Neural-network predictions for known or invented materials (not calculations):

- a-Al2O3 with a Sn3Ca metal gate: ML-DFT (r2SCAN) (remark: a learned potential made the glass) unrelaxed Wad 1.3 J m-2
- Sr3Cd on amorphous HfO2 with 4.5 O/nm² between them: ML-DFT (r2SCAN) (remark: a learned potential made the glass) unrelaxed Wad 2.9 J m-2
- InSr on amorphous Al2O3: ML-DFT (r2SCAN) (remark: a learned potential made the glass) unrelaxed Wad 1.9 J m-2
- a-HfSiO4 with a crystalline MoN metal gate, with 4.5 O/nm² at the interface: ML-DFT (r2SCAN) (remark: a learned potential made the glass) unrelaxed Wad 2.2 J m-2